Machine-learning estimates, not calculations

| compound | case | method | association energy for Br_O(+1) + Sr_Hf(-2) → Br_O–Sr_Hf(-1) [eV] |
|---|---|---|---|
| m-HfO2 | Br_O-Sr_Hf complex | estimated HSE06 | 1.05 |